## monolayer Bi2Se3 in contact with RuAl (110)
ML-r²SCAN+rVV10 results
work of separation without relaxation: 3.2 J/m^2

## monolayer MoSSe (S side down) in contact with Tl (10-10)
ML-r²SCAN+rVV10 results
work of separation without relaxation: 0.5 J/m^2

## monolayer Bi2Te3 in contact with WSi2 (110)
ML-r²SCAN+rVV10 results
work of separation without relaxation: 1.3 J/m^2

## monolayer α-In2Se3 (tetrahedral In down) on ZrSiS
ML-r²SCAN+rVV10 results
work of separation without relaxation: 0.3 J/m^2

## monolayer GaSe in contact with Cd (0001)
ML-r²SCAN+rVV10 results
work of separation without relaxation: 0.3 J/m^2

## monolayer PdSe2 on TiC(100)
ML-r²SCAN+rVV10 results
work of separation without relaxation: 1.0 J/m^2

## monolayer WS2 in contact with Ru (10-10)
ML-r²SCAN+rVV10 results
work of separation without relaxation: 1.6 J/m^2

## monolayer HfS2 in contact with Al (110)
ML-r²SCAN+rVV10 results
work of separation without relaxation: 0.7 J/m^2